Learned estimates of DFT results for known or invented materials

Compound & Symmetry & Theory & G [GPa] \\
\hline
ZrOSe & P-62m, No. 189 & ML-r2SCAN & 59 \\